Crystal  Symmetry  System  Theory  Remark  Result
Ca<sub>0.5</sub>Ba<sub>0.5</sub>SnO<sub>3</sub>/SrSnO<sub>3</sub>, coherently strained to (001)-oriented PbZr<sub>0.25</sub>Sn<sub>0.75</sub>O<sub>3</sub>  -  -  an ML model of a dielectric-dependent hybrid+SOC  this method failed a lab check  conduction band lineup (SrSnO<sub>3</sub> measured from Ba<sub>0.5</sub>Ca<sub>0.5</sub>SnO<sub>3</sub>) 0.3 eV
Y<sub>2</sub>Mg<sub>2</sub>N<sub>3</sub>  C2/m  -  ML-r²SCAN  -  ħω_p 2.5 eV
PrBe<sub>12</sub>Zn<sub>12</sub>Cu<sub>3</sub>P<sub>18</sub>  P-1  phosphorus vacancy (VP)  ML-HSE06  further charges may be stable; 4f levels left out  E(0/+1) - E<sub>VBM</sub> 0.6 eV
Nb5Pt4P4  I4/m  -  ML-r²SCAN  -  bulk resistivity at room temperature 79 uOhm cm
Ga<sub>0.25</sub>In<sub>0.75</sub>P/Al<sub>0.6875</sub>Ga<sub>0.3125</sub>As<sub>0.3125</sub>Sb<sub>0.6875</sub>, coherently strained to (001)-oriented InP  -  -  ML-HSE06+SOC  this method failed a lab check  valence band lineup (In<sub>0.75</sub>Ga<sub>0.25</sub>P measured from Al<sub>0.6875</sub>Ga<sub>0.3125</sub>As<sub>0.3125</sub>Sb<sub>0.6875</sub>) -0.7 eV
AgCuCdPtTe<sub>4</sub>  I-4  -  ML-r²SCAN+rVV10  -  elastic shear modulus 13 GPa
MgV<sub>4</sub>O<sub>10</sub>  P2<sub>1</sub>/m  -  ML-r²SCAN  -  elastic shear modulus 44 GPa
Ba<sub>9</sub>Sm<sub>3</sub>V<sub>2</sub>Te<sub>3</sub>  C2/m  samarium–barium anti-site defect pair, charge: 0  ML-r²SCAN+rVV10  -  close anti-site pair energy 0.3 eV